Estimates, from a fitted model

# ML-estimated bandgap [eV]; ML-estimated thermal conductivity [W/(m K)]; ML-estimated Debye temperature Θ_D [K]
ZnH₁.₈F₀.₂ 4.3 2.2 320
La₅Cu₅.₈₂₃₆V₀.₅₀₆₄S₇O₄ 1.7 1.4 300
Ta₃VO₆ 0.17 4.7 420
N0.04C0.96S2 3.4 4.1 150
Bi0.4Cr0.6F3 3.2 1.2 290
Eu₀.₉₄Lu₀.₀₆V₂BiO₈ 2.7 2.2 340
Se₀.₄₉Te₀.₅₁ (No. 152) 0.9 1.8 160
Ge4Ga5CuSe12 1.7 1.5 220
Cd0.02Mn1.98ZnMoO6 2.1 2.1 410
Cs₈Y₃CuBi₂O₁₆ 1.7 1.1 230
Nb0.31Ti0.69S2 0.45 4.6 320
K₂Al₂GeSe₆ 2.5 0.8 190
Y0.0546Er0.0136Hg0.9352S0.9966 (P63mc) 1.5 0.63 150
CsBi(SnSe₃)₂ 1.3 0.44 150
MnAl₂PbSe₅ 2.1 1.0 200
Cs₃B₆BrO₁₀ 6.4 1.6 360
Ge₂BiInTe₅ 0.49 0.52 160
Mo₀.₉Nb₀.₁S₂ 1.6 33 320
Y₄Fe(BiS₅)₂ 1.0 1.0 270
Ba3Ho2Ag2Ge2S11 2.6 0.74 260
Cs3AsW3O13 3.5 1.1 250
Cu2.05Mn0.98Sn0.792Si0.198Se4 (I-42m) 1.3 1.9 230
K₃Ta₂FSe₁₁ 1.7 0.66 150
Rb2Li2Ge5PbO13 4.1 1.5 330